Estimated by a model fitted to DFT

Q: What does surrogate r2SCAN+rVV10 give for cubic Li₃Sb (110) on tetragonal MnF₂ (100)?
A: The work of separation W_sep is 1.3 J m⁻².

Task: estimate the surrogate r2SCAN+rVV10 result for cubic ZrIr₃ (110) on cubic Mo₃Si (110).
Answer: work of separation W_sep 6.3 J m⁻²

Q: What does surrogate r2SCAN+rVV10 give for α-BiTaO₄ (010) on rhombohedral LiCoO₂ (101̄4)?
A: The work of separation W_sep is 0.5 J m⁻².

Q: What does surrogate r2SCAN+rVV10 give for rhombohedral KDyS₂ (101̄4) on rhombohedral RbTbS₂ (101̄4)?
A: The work of separation W_sep is 1 J m⁻².

Task: estimate the surrogate r2SCAN+rVV10 result for orthorhombic CaZrO₃ (010) on cubic LaAlO₃ (110).
Answer: work of separation W_sep 2.1 J m⁻²

Task: estimate the surrogate r2SCAN+rVV10 result for orthorhombic HfSi₂ (001) on C15 HfMo₂ (100).
Answer: work of separation W_sep 4 J m⁻²

Q: What does surrogate r2SCAN+rVV10 give for L12 Ni₃Si (110) on C15 MgCu₂ (111)?
A: The work of separation W_sep is 3.7 J m⁻².

Task: estimate the surrogate r2SCAN+rVV10 result for orthorhombic Ca₂Ge (001) on orthorhombic K₂Se₃ (010).
Answer: work of separation W_sep 1.5 J m⁻²